Machine-learning estimates, not calculations

ML-predicted HSE06 predicts that Li at an Al site next to substitutional W on the Al sublattice in wurtzite AlN (remark: shallow levels aren't counted) has a transition level above valence band (0/-1) of 3.46 eV.

ML-HSE06 gives the Ba_Zr-W_Zr pair in m-ZrO2 (remark: shallow levels aren't counted) a (-1/-2) level measured from the valence band maximum of 3.99 eV.

ML-HSE06 gives the C_As-Li_Ga complex in zinc-blende GaAs (space group F-43m) (remark: shallow levels aren't counted) a 0/-1 level, VBM-referenced of 0.09 eV.

ML-estimated HSE06 predicts that a Ni_i interstitial beside cadmium in place of one aluminum atom in corundum (Al2O3) (remark: shallow levels aren't counted) has a E(-1/-2) − E_VBM of 8.03 eV.

ML-predicted HSE06 predicts that La at a Hf site next to a vacancy on the Zr site in HfZrO4 (space group Pc) (an ordered alloy) (remark: shallow levels aren't counted) has a 0/-1 charge-state transition energy above the VBM of 1.07 eV.

estimated HSE06 gives the Lu-on-B substitution with an empty B lattice site as its nearest neighbour in zinc-blende BAs (remark: shallow levels aren't counted) a -2/-3 charge-state transition energy above the VBM of 1.63 eV.

ML-estimated HSE06 gives P on N's site next to Sr on Ga's site in hexagonal GaN (remark: shallow levels aren't counted) a transition level above valence band (0/-1) of 1.19 eV.

ML-HSE06 predicts that a complex of substitutional Li on the Si sublattice and a Fe_i interstitial in diamond cubic Si (space group Fd-3m) (remark: shallow levels aren't counted) has a +1/0 level, VBM-referenced of 0.26 eV.

ML-estimated HSE06 predicts that lanthanum replacing a carbon atom beside barium on the carbon site in 4H-SiC (remark: shallow levels aren't counted) has a ε(-2/-3) above the valence band maximum of 3.05 eV.

surrogate HSE06 gives the 1NN complex of Al at a site normally held by Si with interstitial Li in α-quartz SiO2 (remark: shallow levels aren't counted) a transition level above valence band (+1/0) of 0.31 eV.

estimated HSE06 gives Mg on Si's site next to Ti on Si's site in sinoite (Si2N2O) (remark: shallow levels aren't counted) a thermodynamic charge transition level (-1/-2) from the valence band of 2.11 eV.

ML-estimated HSE06 predicts that a complex of a Cu_C substitution and an extra, interstitial hydrogen atom in diamond (remark: shallow levels aren't counted) has a transition level for +1/0 relative to the VBM of 0.74 eV.

estimated HSE06 gives a vacancy of Ge next to interstitial Cu in SiGe, ordered as zinc blende (the real alloy is random) (remark: shallow levels aren't counted) a location of ε(+1/0) above the valence band edge of 0.07 eV.

ML-HSE06 predicts that the N_O substitutional defect directly beside substitutional Ag on the Ga site in InGaZnO4 (space group P2/m) (an ordered alloy) (remark: shallow levels aren't counted) has a location of ε(+2/+1) above the valence band edge of 1.54 eV.

ML-HSE06 gives Re replacing a Sn atom paired with a Be_i interstitial in litharge-type SnO (remark: shallow levels aren't counted) a ε(+2/+1) above the valence band maximum of 0.51 eV.

estimated HSE06 gives Be on Hf's site next to interstitial H in m-HfO2 (remark: shallow levels aren't counted) a thermodynamic charge transition level (+1/-1) from the valence band of 1.12 eV.

estimated HSE06 gives the Ta_Be-H_i complex in wurtzite BeO (remark: shallow levels aren't counted) a thermodynamic charge transition level (0/-1) from the valence band of 8 eV.

ML-HSE06 predicts that the F-on-O substitution with an interstitial O atom as its nearest neighbour in bixbyite In2O3 (space group Ia-3) (remark: shallow levels aren't counted) has a transition level above valence band (+2/+1) of 0.48 eV.

surrogate HSE06 predicts that Mo on the Ga sublattice and the O vacancy side by side in β-Ga2O3 (remark: shallow levels aren't counted) has a +2/+1 thermodynamic level (from VBM) of 2.34 eV.

ML-estimated HSE06 predicts that Se substituting for O with the H_i defect as its nearest neighbour in periclase (MgO) (remark: shallow levels aren't counted) has a +2/+1 level relative to the VBM of 0.52 eV.

ML-HSE06 predicts that the Be interstitial and the Cl-on-P substitution side by side in 3C-GaP (remark: shallow levels aren't counted) has a E(+4/+2) − E_VBM of 0.01 eV.

ML-HSE06 predicts that the Be_Si-V_O pair in hafnon, HfSiO4 (remark: shallow levels aren't counted) has a ε(-1/-2) referenced to the valence band edge of 5.1 eV.

surrogate HSE06 predicts that the Ni-on-W substitution paired with Cu substituting for W at nearest-neighbour distance in 2H-WSe2 (remark: shallow levels aren't counted) has a thermodynamic -1/-2 level above the valence band of 0.8 eV.

ML-predicted HSE06 predicts that N at a site normally held by As as a nearest neighbour of Sr at a site normally held by Ga in In0.5Ga0.5As, with In and Ga in alternate (001) planes (the real alloy is mostly random) (remark: shallow levels aren't counted) has a ε(0/-1) referenced to the valence band edge of 0.04 eV.